| crystal | symmetry | system | functional | remark | result |
|---|---|---|---|---|---|
| orthorhombic TlBaF5 | P212121, no. 19 | - | ML-DFT-r2SCAN | without LO-TO splitting | highest-frequency Γ mode without LO–TO splitting 482 cm⁻¹ |
| orthorhombic Lu2Zn2O5 | Pca21, no. 29 | - | ML-DFT-HSE06 | without LO-TO splitting | highest-frequency Γ mode without LO–TO splitting 647 cm⁻¹ |
| Pd3SnP7 | P21/m | - | ML-DFT-r2SCAN | - | bulk modulus B0 114 GPa |
| tetragonal Li5Sn2Bi | P4/nmm, no. 129 | - | ML-DFT-r2SCAN | - | estimated energy gap 0.00 eV |
| orthorhombic MgRh | Cmmm, no. 65 | Rh–Mg exchange defect, charge: 0 | ML-DFT-r2SCAN | - | E_f (close antisite pair) 1.86 eV |
| tetragonal Ta6Nb2VAs4C3 | I-4, no. 82 | - | ML-DFT-r2SCAN | - | estimated energy gap 0.00 eV |
| amorphous S0.65Sb0.19Te0.16 | - | - | ML-r2SCAN+D3 | a learned potential made the glass | estimated gap without tail states 1.19 eV |
| orthorhombic CaScAl2 | Amm2, no. 38 | - | ML-DFT-r2SCAN | - | estimated energy gap 0.00 eV |
| amorphous In42S47Se11 | - | - | an ML model of a learned potential | - | mass density ρm 4.44 g/cm3 |
| P-3m1 ZrS2(0001)/R-3m TlBiS2(0001) | - | - | ML-r2SCAN+rVV10 with HSE06 band edges | - | valence band offset ΔEv (positive if lower in TlBiS2) -1.49 eV |
| rhombohedral SbI3 | R-3, no. 148 | Ge_Sb | ML-r2SCAN+rVV10 with HSE06 band edges | further charges may be stable | E(0/-) - E_VBM 0.69 eV |
| omega-Ti | - | Cu at infinite dilution | ML-DFT-r2SCAN | - | ΔH_sol (elemental solute reference) 0.43 eV |